Surrogate-model predictions

## w-AlN, Fe_Al-C_i complex
ML-predicted HSE results
binding energy Eb ((Fe_Al-C_i)[+3] from Fe_Al[+1] + C_i[+2], positive if bound): 0.71 eV

## InGaZnO4 (indium gallium zinc oxide) (space group P2/m, #10), Li_Zn-Co_i complex, ordered alloy
estimated HSE results
binding energy Eb (Fermi level at the conduction band minimum, positive if bound): 0.69 eV

## monoclinic HfO2, diffusion of interstitial palladium, 3+ charge state
estimated r²SCAN results
migration barrier: 3.36 eV

## 4H-SiC (space group P63mc), Ag on C's site next to As on Si's site
ML-predicted HSE results
remark: shallow levels aren't counted
ε(0/-1) − Ev: 1.7 eV

## wurtzite GaN (space group P63mc, #186), Ta_Ga-Te_N complex
ML-estimated HSE results
binding energy Eb (neutral pair from neutral constituents, positive if bound): 0.6 eV

## β-Ga2O3, La_Ga-V_O complex
ML-estimated HSE results
binding energy Eb ((La_Ga-V_O)[+2] from La_Ga[0] + V_O[+2], positive if bound): 0.8 eV

## Si3N4 (space group P63/m), Be migration by the interstitial mechanism, β-phase, charge 0
surrogate r²SCAN results
migration barrier: 0.59 eV

## α-Al2O3 (space group R-3c, #167), Ga_Al-Na_i complex
surrogate HSE results
binding energy Eb (neutral pair from neutral constituents, positive if bound): 1.09 eV

## h-BN (space group P63/mmc, #194), Se_N-F_i complex
estimated HSE results
remark: shallow levels aren't counted
ε(+2/0) − Ev: 0.12 eV

## zircon (O4SiZr), B_Si-H_i complex
estimated HSE results
binding energy Eb ((B_Si-H_i)[+1] from B_Si[0] + H_i[+1], positive if bound): 0.62 eV

## monoclinic O2Zr, Fe_Zr-Re_Zr complex
ML-HSE results
binding energy Eb (Fermi level at the conduction band minimum, positive if bound): -0.51 eV

## rutile GeO2 (space group P42/mnm), Si on Ge's site next to interstitial Li
ML-estimated HSE results
binding energy Eb ((Si_Ge-Li_i)[+1] from Si_Ge[0] + Li_i[+1], positive if bound): 0.08 eV

## zinc-blende GaAs (space group F-43m), Zr on Ga's site next to a vacancy of Ga
ML-predicted HSE results
binding energy Eb (neutral pair from neutral constituents, positive if bound): 1.62 eV

## HfZrO4 (hafnium zirconium oxide) (space group Pc, #7), C_Zr-Re_Zr complex, ordered alloy
estimated HSE results
remark: shallow levels aren't counted
ε(+1/0) − Ev: 3.83 eV